A fitted model's guesses for known or invented materials:

[ML-r2SCAN+rVV10] melt-quenched amorphous (Bi2O3)0.72(Nb2O5)0.19(Al2O3)0.09 (remark: a learned potential made the glass): elastic modulus (E) = 52.0 GPa
[ML-r2SCAN+rVV10] amorphous Ta75S25 oxide (remark: a learned potential made the glass): elastic modulus (E) = 76 GPa
[ML-r2SCAN+rVV10] amorphous Ti48In40Al12 oxide (remark: a learned potential made the glass): elastic modulus (E) = 118 GPa
[ML-r2SCAN+rVV10] melt-quenched amorphous Hf67H33 (at.%, ρ = 2.080 g/cm³) (remark: a learned potential made the glass): elastic modulus (E) = 108 GPa
[ML-r2SCAN+rVV10] melt-quenched amorphous Ge61Te35Se4 (at.%) (remark: a learned potential made the glass): elastic modulus (E) = 38.9 GPa
[ML-r2SCAN+rVV10] melt-quenched amorphous Ge22As21Se57 (at.%) (remark: a learned potential made the glass): elastic modulus (E) = 17.1 GPa
[ML-r2SCAN+rVV10] melt-quenched amorphous Ge23As25Se24S28 (at.%) (remark: a learned potential made the glass): elastic modulus (E) = 20.2 GPa
[ML-r2SCAN] a-Fe82Ga5B13 (at.%) (remark: a learned potential made the glass; the modulus is about 15% above a fully relaxed glass's): elastic modulus (E) = 153 GPa
[ML-r2SCAN+rVV10] amorphous Si57Li22B13P8 oxide (remark: a learned potential made the glass): elastic modulus (E) = 57 GPa
[ML-r2SCAN+rVV10] amorphous Hf38Ta37Al25 oxide (remark: a learned potential made the glass): elastic modulus (E) = 125 GPa
[ML-r2SCAN+rVV10] amorphous Hf31Zr26Al22Ti21 oxide (remark: a learned potential made the glass): elastic modulus (E) = 141 GPa
[ML-r2SCAN+rVV10] melt-quenched amorphous (In2O3)0.515(SnO2)0.258(GeO2)0.227 (remark: a learned potential made the glass): elastic modulus (E) = 106 GPa
[ML-r2SCAN+rVV10] amorphous Ge15Sb6Ga79 (remark: a learned potential made the glass): elastic modulus (E) = 69 GPa
[ML-r2SCAN+rVV10] amorphous Al46La28Y15Hf11 oxide (remark: a learned potential made the glass): elastic modulus (E) = 108 GPa
[ML-r2SCAN+rVV10] melt-quenched amorphous (In2O3)0.754(TiO2)0.246 (remark: a learned potential made the glass): elastic modulus (E) = 109 GPa
[ML-r2SCAN+rVV10] melt-quenched amorphous (Al2O3)0.469(SiO2)0.462(Bi2O3)0.069 (remark: a learned potential made the glass): elastic modulus (E) = 106 GPa
[ML-r2SCAN+rVV10] amorphous Ni39B31Ta30 oxide (remark: a learned potential made the glass): elastic modulus (E) = 82 GPa
[ML-r2SCAN+rVV10] amorphous Sc oxynitride with 51% N (remark: a learned potential made the glass): elastic modulus (E) = 147 GPa
[ML-r2SCAN] a-Mg75Cu25 (at.%) (remark: a learned potential made the glass; the modulus is about 15% above a fully relaxed glass's): elastic modulus (E) = 48.1 GPa
[ML-r2SCAN+rVV10] melt-quenched amorphous Sn15Si13Se72 (at.%) (remark: a learned potential made the glass): elastic modulus (E) = 15.8 GPa
[ML-r2SCAN] a-Fe85B11P4 (at.%) (remark: a learned potential made the glass; the modulus is about 15% above a fully relaxed glass's): elastic modulus (E) = 155 GPa
[ML-r2SCAN+rVV10] melt-quenched amorphous Zn29As5Te30S36 (at.%) (remark: a learned potential made the glass): elastic modulus (E) = 28.9 GPa
[ML-r2SCAN+rVV10] melt-quenched amorphous In26Sb53Se21 (at.%) (remark: a learned potential made the glass): elastic modulus (E) = 35.8 GPa
[ML-r2SCAN+rVV10] melt-quenched amorphous (HfO2)0.553(Y2O3)0.164(SiO2)0.189(La2O3)0.094 (remark: a learned potential made the glass): elastic modulus (E) = 113 GPa
[ML-r2SCAN+rVV10] amorphous Y68Zr27Bi5 oxide (remark: a learned potential made the glass): elastic modulus (E) = 117 GPa
[ML-r2SCAN+rVV10] melt-quenched amorphous Ga58Hf28Te14 (at.%) (remark: a learned potential made the glass): elastic modulus (E) = 80 GPa
[ML-r2SCAN+rVV10] amorphous Zr58Al32B10 oxide (remark: a learned potential made the glass): elastic modulus (E) = 137 GPa
[ML-r2SCAN+rVV10] melt-quenched amorphous (SiO2)0.767(B2O3)0.111(GeO2)0.122 (remark: a learned potential made the glass): elastic modulus (E) = 52.5 GPa
[ML-r2SCAN+rVV10] amorphous Al66Sr19Mg9La6 oxide (remark: a learned potential made the glass): elastic modulus (E) = 101 GPa
[ML-r2SCAN+rVV10] melt-quenched amorphous (ZrO2)0.953(Sc2O3)0.047 (remark: a learned potential made the glass): elastic modulus (E) = 141 GPa
[ML-r2SCAN+rVV10] melt-quenched amorphous Al0.51Hf0.49O1.042N0.468 (remark: a learned potential made the glass): elastic modulus (E) = 167 GPa
[ML-r2SCAN+rVV10] melt-quenched amorphous (Ga2O3)0.37(K2O)0.34(P2O5)0.29 (remark: a learned potential made the glass): elastic modulus (E) = 38.2 GPa